Estimates, from a fitted model

Each compound, then its ML-estimated energy gap [electron volts]
In8S3.44Te11.56: 1.18
BaCe2CdSe5: 2.02
Sr2CdAg6TeO9: 1.68
K2Nd2Zr0.04Ti2.96O10: 3.37
LaMn2ClO5: 1.93
Ba6Zn6ZrO14: 3.86
Li0.92Ag0.08GaO2: 3.87
MgHg4Se5: 0.57